Q: What does ML-r²SCAN give for Y2(TiN2)NBr (space group Cmmm)?
A: The electron effective mass is 0.48 m₀.

Q: What does ML-r²SCAN give for melt-quenched amorphous Al2O3-SrO-SiO2 (molar ratio 31.6:38.2:30.3) (remark: a learned potential made the glass)?
A: The energy of formation (E_form) is -3.17 eV atom⁻¹.

Q: What does ML-r²SCAN give for Th3Mg3Sc9InCu16 (space group P21/c)?
A: The bulk modulus K is 90 GPa.

Q: What does ML-r2SCAN with HSE06 band edges give for an As antisite on the Br site in TlAs4O6Br (space group P6/mmm) (remark: further charges may be stable)?
A: The E(+/0) - E_VBM is 1.46 eV.

Q: What does ML-r2SCAN with hybrid band edges give for a film of Sr0.7Ge0.3O1.3 on monolayer MoSe2 (remark: a learned potential made the glass; this method failed a lab check)?
A: The CBO (insulator relative to the semiconductor) is 2.72 eV.

Q: What does ML-r²SCAN give for Ca4Ga3Ge (space group Pmm2)?
A: The G is 29.7 GPa.

Task: estimate the ML-r2SCAN with HSE06's shift result for melt-quenched amorphous B2O3-SrO-Al2O3-SiO2 (molar ratio 31.6:48.5:15.4:4.4) (remark: a learned potential made the glass; this method failed a lab check).
Answer: estimated optical gap E_opt from Tauc extrapolation 6.19 eV

Task: estimate the ML-HSE06 result for melt-quenched amorphous Si0.76Ta0.13Ti0.11O1.88N0.12 (remark: a learned potential made the glass).
Answer: estimated band gap Eg including band-tail states 3.98 eV

Task: estimate the ML-r2SCAN+rVV10 result for amorphous As26S67Se7 (remark: a learned potential made the glass).
Answer: material density 2.85 g/cm3

Q: What does ML-r2SCAN+rVV10 give for Cs2Ba5Al3As5P2 (space group P21212)?
A: The bulk modulus K is 35.3 GPa.

Task: estimate the ML-r2SCAN with HSE06 band edges result for Be2Fe on GaN(000-1) (remark: this method failed a lab check).
Answer: Schottky barrier to the conduction band 0.60 eV

Q: What does ML-HSE06 + SOC give for the HgxCd1−xS (x = 0.0625)–InAs1−xPx (x = 0.75) heterointerface, strained to Zn0.25Cd0.75Se (001) (remark: this method failed a lab check)?
A: The Ev(first layer) - Ev(second layer) is -0.90 eV.

Task: estimate the ML-r2SCAN+rVV10 with HSE06 band edges result for monolayer WSe2 on Pt3Sn(111) (remark: this method failed a lab check).
Answer: Schottky barrier to the conduction band 0.97 eV

Task: estimate the ML-RPBE result for the (01-12) V3Co3Ga2 surface (space group R3m).
Answer: DFT-RPBE adsorption energy E_ads of H -0.75 eV

Q: What does ML-r²SCAN give for amorphous Hf54Al24La15Zr7 oxide (remark: a learned potential made the glass)?
A: The DC dielectric constant is 18.2.

Q: What does ML-HSE06 give for amorphous Ta49Se26Y25 oxide (remark: a learned potential made the glass)?
A: The estimated band gap Eg including band-tail states is 4.54 eV.

Q: What does ML-r²SCAN give for KZn3AgO4 (space group Cm)?
A: The electron effective mass is 0.34 m₀.

Task: estimate the ML-r²SCAN result for Mg5GaSn (space group P4/mmm).
Answer: ħω_p 5.29 eV

Q: What does ML-r²SCAN give for the (010) Na2SiAs2 surface (space group Ibam)?
A: The valence band maximum below the vacuum level is 3.56 eV.

Task: estimate the ML-HSE06 + SOC result for the MgS–GaAs1−xPx (x = 0.8125) heterointerface, strained to GaAs (110) (remark: this method failed a lab check).
Answer: Ec(second layer) - Ec(first layer) -0.43 eV

Q: What does ML-HSE06 + SOC give for the Zn0.375Cd0.625S0.6875Te0.3125–GaP1−xSbx (x = 0.375) heterointerface, strained to InP (110) (remark: this method failed a lab check)?
A: The Ev(first layer) - Ev(second layer) is -0.89 eV.

Q: What does ML-r²SCAN give for Al2Si (space group Pmmn)?
A: The bulk modulus K is 91 GPa.

Q: What does ML-r2SCAN+rVV10 with HSE06 band edges give for a film of SiTe2(0001) on AlGaN2(010) [wurtzite (10-10)] (remark: this method failed a lab check)?
A: The Schottky barrier to the conduction band is 2.48 eV.

Q: What does ML-r2SCAN+rVV10 give for melt-quenched amorphous Al2O3-TiO2-HfO2-MgO (molar ratio 34.2:26.8:22.8:16.1) (remark: a learned potential made the glass)?
A: The formation energy relative to the pure elements is -3.32 eV atom⁻¹.